Estimates for ideal, clean interfaces

a P4$_1$2$_1$2 SiO$_2$(001)/F$\bar{4}$3m BAs(110) stack was studied in surrogate r²SCAN+rVV10, where its interface separation energy equals 1.47 J/m2.
Al(111) in contact with Ta$_3$N$_5$(011) was studied in surrogate r²SCAN+rVV10 (remark: this method failed its lab check), where its work of interfacial separation per unit area equals 1.27 J/m2.
Within surrogate r²SCAN+rVV10, a P3$_1$21 BeF$_2$(10$\bar{1}$1)/Fm$\bar{3}$m LiI(100) stack is found to have an interface separation energy of 0.59 J/m2.
a P3$_1$21 GeO$_2$(10$\bar{1}$0)/Fd$\bar{3}$m ZnAl$_2$O$_4$(111) stack was studied in surrogate r²SCAN+rVV10, where its interface separation energy equals 2.68 J/m2.